Estimates for ideal, clean interfaces

formula, functional, remark, ideal work of separation (W_sep) [J m⁻²]
film of FeAl6(001) on FeAs2(010), ML-estimated r²SCAN+rVV10, this method failed a lab check: work of separation, 2.05
Fm-3m SrO(100) on P42/mnm ZnF2(100), ML-estimated r²SCAN+rVV10, -, 0.68
film of PrB6(111) on TaN(11-20) (P-6m2), ML-estimated r²SCAN+rVV10, -, 3.07
film of ThGe(100) on AlTi4N3(0001), ML-estimated r²SCAN+rVV10, -, 3.1
film of ZrB12(111) on ScS(100), ML-estimated r²SCAN+rVV10, -, 3.09
film of Pt2Te3(0001) on K2PtCl6(111), ML-estimated r²SCAN+rVV10, this method failed a lab check: work of separation, 0.3
I4/m Zr5Te4(100) on Im-3m Mo(110), ML-estimated r²SCAN+rVV10, -, 1.93
P63mc ZnO(10-10) on Fm-3m RbCl(100), ML-estimated r²SCAN+rVV10, -, 0.45
film of Au(111) on V6Si5(110), ML-estimated r²SCAN+rVV10, -, 2.77
Pm-3m LaPd3(111) on F-43m BeSe(110), ML-estimated r²SCAN+rVV10, this method failed a lab check: work of separation, 1.1
film of IrGe(011) on Ti2O(01-11), ML-estimated r²SCAN+rVV10, -, 3.29
P63/mmc Os(10-10) on P63/mmc Zr(10-10), ML-estimated r²SCAN+rVV10, -, 5.69
film of MoGe2(100) on TaB(010), ML-estimated r²SCAN+rVV10, -, 4.12
P21/c MoO2(010) on P-6m2 LiPd(0001), ML-estimated r²SCAN+rVV10, -, 2.61
film of FeB(210) on KSnAs(10-10), ML-estimated r²SCAN+rVV10, this method failed a lab check: work of separation, 1.05
Pnma ZrPtGe(001) on P63/mmc Tl(10-11), ML-estimated r²SCAN+rVV10, -, 1.74
Fm-3m Ni(110) on R-3m SnSb2Te4(0001), ML-estimated r²SCAN+rVV10, this method failed a lab check: work of separation, 2.19
film of Pt2Si(100) on FePd(001), ML-estimated r²SCAN+rVV10, -, 3.75
film of Ti2AlC(0001) on Nb2Se9(010), ML-estimated r²SCAN+rVV10, this method failed a lab check: work of separation, 3.63
film of MoSi2(001) on RbLaO2(0001), ML-estimated r²SCAN+rVV10, this method failed a lab check: work of separation, 0.35
film of Zr(10-10) on W2C(111), ML-estimated r²SCAN+rVV10, -, 4.8
film of NbB(001) on TaAs2(10-1), ML-estimated r²SCAN+rVV10, -, 2.68
R-3m PtCoO2(0001) on F-43m InP(111)A, ML-estimated r²SCAN+rVV10, this method failed a lab check: work of separation, 3.63
film of LaRh(010) on Cr2AlC(0001), ML-estimated r²SCAN+rVV10, -, 2.8